# Learned estimates of DFT results for possibly hypothetical materials

β-Al0.25In0.25Ga1.5O3/β-Al1.25In0.5Ga0.25O3 on β-Ga2O3(010) / an ML model of a dielectric-dependent hybrid with spin–orbit coupling (remark: this method failed a lab check) / electron barrier from the first layer into the second 0.41 eV
NaTaO3/BaSnO3 on SrHfO3(001) / an ML model of a dielectric-dependent hybrid with spin–orbit coupling (remark: this method failed a lab check) / electron barrier from the first layer into the second -1.03 eV
PbTiO₃/LaₓY₁₋ₓAlO₃ (x = 0.5), strained to SrTiO₃ (001) / an ML model of a dielectric-dependent hybrid with spin–orbit coupling (remark: this method failed a lab check) / electron barrier from the first layer into the second 3.04 eV
β-Al1.5Ga0.5O3/β-Al1.25In0.5Ga0.25O3 on β-Al0.5Ga1.5O3(001) / an ML model of a dielectric-dependent hybrid with spin–orbit coupling (remark: this method failed a lab check) / electron barrier from the first layer into the second -0.90 eV
β-(AlₓGa₁₋ₓ)₂O₃ (x = 0.25)/β-AlₓIn₁₋ₓGaO₃ (x = 0.75), strained to β-Al₀.₂₅Ga₁.₇₅O₃ (010) / an ML model of a dielectric-dependent hybrid with spin–orbit coupling (remark: this method failed a lab check) / electron barrier from the first layer into the second 0.02 eV
BaₓSr₁₋ₓHfO₃ (x = 0.5)/Ba₀.₅Sr₀.₅Zr₀.₂₅Hf₀.₇₅O₃, strained to LaInO₃ (001) / an ML model of a dielectric-dependent hybrid with spin–orbit coupling (remark: this method failed a lab check) / electron barrier from the first layer into the second -0.13 eV
β-Ga₂O₃/β-(AlₓGa₁₋ₓ)₂O₃ (x = 0.75), strained to β-Ga₂O₃ (2̄01) / an ML model of a dielectric-dependent hybrid with spin–orbit coupling (remark: this method failed a lab check) / electron barrier from the first layer into the second 1.21 eV
Ba0.5Pb0.5ZrO3/NaTa0.5Sb0.5O3 on PrScO3(001) / an ML model of a dielectric-dependent hybrid with spin–orbit coupling (remark: this method failed a lab check) / electron barrier from the first layer into the second -0.42 eV
PbSnO3/LaGa0.5Sc0.5O3 on K0.5Na0.5Ta0.25Nb0.75O3(001) / an ML model of a dielectric-dependent hybrid with spin–orbit coupling (remark: this method failed a lab check) / electron barrier from the first layer into the second 2.92 eV
LaInO₃/SrHfO₃, strained to Sr₀.₅Pb₀.₅HfO₃ (001) / an ML model of a dielectric-dependent hybrid with spin–orbit coupling (remark: this method failed a lab check) / electron barrier from the first layer into the second 0.89 eV
Ba0.5Ca0.5Zr0.75Sn0.25O3/BaZrO3 on CaZr0.5Ge0.5O3(001) / an ML model of a dielectric-dependent hybrid with spin–orbit coupling (remark: this method failed a lab check) / electron barrier from the first layer into the second -0.70 eV
β-Al₁.₅In₀.₂₅Ga₀.₂₅O₃/β-AlGaO₃, strained to β-AlGaO₃ (2̄01) / an ML model of a dielectric-dependent hybrid with spin–orbit coupling (remark: this method failed a lab check) / electron barrier from the first layer into the second -0.12 eV
β-Al₀.₂₅In₀.₅Ga₁.₂₅O₃/β-AlₓIn₁₋ₓGaO₃ (x = 0.5), strained to β-Al₁.₂₅In₀.₂₅Ga₀.₅O₃ (010) / an ML model of a dielectric-dependent hybrid with spin–orbit coupling (remark: this method failed a lab check) / electron barrier from the first layer into the second 0.20 eV
KTaO3/SrSn0.25Ti0.75O3 on LaLuO3(001) / an ML model of a dielectric-dependent hybrid with spin–orbit coupling (remark: this method failed a lab check) / electron barrier from the first layer into the second -0.01 eV
β-Al1.25Ga0.75O3/β-In0.25Ga1.75O3 on β-Al1.5Ga0.5O3(−201) / an ML model of a dielectric-dependent hybrid with spin–orbit coupling (remark: this method failed a lab check) / electron barrier from the first layer into the second -1.29 eV
β-Al0.5In0.5GaO3/β-In0.5Ga1.5O3 on β-Al2O3(010) / an ML model of a dielectric-dependent hybrid with spin–orbit coupling (remark: this method failed a lab check) / electron barrier from the first layer into the second -0.39 eV